Estimates only: a machine-learned model predicted what each named method would give, and no value below is a calculation or measurement. Some random noise has been added.

According to estimated r2SCAN, the work of adhesion (energy per area to part the interface into relaxed surfaces, leaving the impurity where the energy is lower) for the Ni (001)-on-Nb2O5 (110) interface carrying 1/4 ML of H (remark: not checked against measurements) equals about 1.0 J m-2.
For the relaxed work of adhesion for Pt-terminated PtCoO2 (0001) covered first with a sheet density of 2.1e14 C atoms per cm² and then with Pt (111) (remark: not checked against measurements), the estimated r2SCAN value is 3.9 J m-2.
We report the estimated r2SCAN+rVV10 relaxed adhesion energy (work per area to split the interface, minimized over which surface keeps the impurity) for In (101) bonded to MoB2 (10-14) with F at a coverage of 0.30 ML in between (remark: this method has passed no lab check, and failed one on pairs that react) as 1.3 J m-2.
Q: What is the estimated r2SCAN work of adhesion (energy per area to part the interface into relaxed surfaces, leaving the impurity where the energy is lower) for Ni (111) on Hf-terminated SrHfO3 (010) with Zr at a coverage of 0.55 ML trapped beneath the film (remark: not checked against measurements)? A: about 1.9 J m-2.
Evaluating the impurity-modified work of separation for Cr (110) on Si2N2O (010) with Cr at a dose of 3.5e14 cm^-2 trapped beneath the film (remark: not checked against measurements) with estimated r2SCAN gives about 2.9 J m-2.
The estimated r2SCAN number for the film-substrate work of separation (including relaxation, with the impurity remaining on the surface where it is more stable) of a layer of Cu (111) on a substrate of corundum-structured Al2O3 (11-20) with an amount of Cl equivalent to 1/4 ML sandwiched between them (remark: not checked against measurements) is about 0.19 J m-2.
Property: relaxed adhesion energy (work per area to split the interface, minimized over which surface keeps the impurity); system: the Cr (110)/α-cristobalite-structured SiO2 (111) interface with P at 0.11 monolayer coverage (remark: not checked against measurements); estimated r2SCAN value: 0.8 J m-2.
The estimated r2SCAN relaxed separation work (lower of the values for leaving the impurity on the film or on the substrate) for Mo (110) on rutile-structured SiO2 (100) with N impurities at 3.0e14 cm⁻² trapped beneath the film (remark: not checked against measurements) is 0.77 J m-2.
In estimated r2SCAN, the relaxed work of separation (cost per unit area of detaching the film, with the impurity on the more favourable face) associated with an overlayer of Pd (001) on W-terminated W2B (001) with an amount of Mg equivalent to 0.33 ML at the buried interface (remark: not checked against measurements) is 4.2 J m-2.
Going by estimated r2SCAN+rVV10, the relaxed work of separation for the CuPd (110)/Sr-terminated SrVO3 (001) interface after the addition of C at an areal density of 11.0 nm^-2 (remark: this method has passed no lab check, and failed one on pairs that react) should be about 1.5 J m-2.
For Ga (010) on MgF2 (110) with an amount of S equivalent to 0.88 ML between them (remark: this method failed a lab check: a work of adhesion's change between two substrates), the relaxed work of separation (impurity left on the energetically preferred surface) expected from estimated r2SCAN+rVV10 is about 0.39 J m-2.
Question: For Tl (0001)/Al-terminated AlB2 (0001) with 1.4 atoms of O per square nanometre between film and substrate (remark: not checked against measurements), what is the relaxed work of separation (cost per unit area of detaching the film, with the impurity on the more favourable face) in estimated r2SCAN? Answer: 0.7 J m-2.
Our estimated r2SCAN estimate of the relaxed film-substrate work of separation for a layer of Ru (0001) on a substrate of baddeleyite-structured HfO2 (-111) with Cl at a dose of 9.2e14 cm^-2 sandwiched between them (remark: not checked against measurements) is 0.2 J m-2.
